* monolayer Bi2Te3 on Ag(110): ML-r2SCAN+rVV10 with HSE06 band edges (remark: this method failed a lab check) electron barrier height -0.84 eV